Rough figures, taken from calculations and perturbed at random

- alpha-alumina, F_O-La_Al associate: approximate HSE06 hybrid DFT binding energy (positive if they attract) (F_O(+1) + La_Al(0) → F_O–La_Al(+1)) 0.48 eV
- monoclinic zirconia, Al_Zr-Ga_Zr associate: approximate HSE06 hybrid DFT (remark: the host may rearrange around Al_Zr–Ga_Zr(+1)) transition level above valence band (+1/0) 0.34 eV
- wurtzite gallium nitride, Cd_Ga-Mg_Ga associate: approximate HSE06 hybrid DFT binding energy (positive if they attract) (Fermi level at the conduction band's bottom) -0.21 eV
- cuprous oxide (Cu₂O) in Pn3̄m, cubic, Zn_Cu-Hᵢ associate: approximate HSE06 hybrid DFT binding energy (positive if they attract) (Zn_Cu(+1) + H_i(0) → Zn_Cu–H_i(+1)) 0.15 eV
- tantalum (Ta) in Im3̄m, cubic, tantalum-vacancy-assisted migration of tantalum-site palladium, bcc: approximate r2SCAN meta-GGA migration barrier (in all three dimensions) 1.5 eV
- HfO2 in Pca21, C migration by the interstitial mechanism, polar orthorhombic, charge +4: approximate HSE06 hybrid DFT migration barrier (along [0 0 1]) 0.67 eV
- 3C-SiC in F-43m, B on C's site next to P on Si's site: approximate HSE06 hybrid DFT binding energy (positive if they attract) (between neutral defects) 3.09 eV
- germanium dioxide (GeO₂) in P3₁21, trigonal, Pdᵢ diffusion, α-quartz, q=0: approximate HSE06 hybrid DFT migration barrier (along [0 0 1]) 0.13 eV